ML estimates for known or invented materials:

Formula; Symmetry; Functional; Largest principal value of ω_p [eV]
SrPt2InAl; I-4m2; ML-DFT-r2SCAN; 6.17
Mn2NiRhN; P4/mmm; ML-DFT-r2SCAN; 3.74